These calculated values have been blurred a little, so none is exact.

What does approximate hybrid DFT (HSE06) give for the association energy for Fermi energy at the conduction band edge (positive = bound) of the (Li_Be + Li_Be) complex in wurtzite beryllia? -0.8 eV.
Approximate hybrid DFT (HSE06) association energy for Si_Hf⁰ + Sr_Hf⁰ -> (Si_Hf–Sr_Hf)⁰ (positive = bound) for the (Si_Hf + Sr_Hf) complex in monoclinic ordered Hf0.5Zr0.5O2 (Pc, monoclinic, modeled as an ordered alloy) (remark: the host may rearrange around Si_Hf–Sr_Hf(0)): 1.80 eV.
In the approximate hybrid DFT (HSE06) description of the (C_Ga + C_Ga) complex in alpha-gallium(III) nitride, the association energy for C_Ga⁺ + C_Ga⁺ + 2 e⁻ -> (C_Ga–C_Ga)⁰ (positive = bound) is 2.07 eV.
The approximate hybrid DFT (HSE06) functional places the association energy for Fermi energy at the conduction band edge (positive = bound) for the (Al_Si + B_Si) complex in 4H-carborundum (P63mc, hexagonal) at about -0.6 eV.
Using approximate hybrid DFT (HSE06), we find that the association energy for Be_Al⁻ + Be_Al⁻ -> (Be_Al–Be_Al)²⁻ (positive = bound) for the (Be_Al + Be_Al) complex in B3 aluminium arsenide is about -0.52 eV.
Our approximate hybrid DFT (HSE06) estimate of the association energy for Fermi energy at mid-gap (positive = bound) for the (La_Hf + P_Si) complex in hafnon (hafnium orthosilicate) is 0.95 eV.
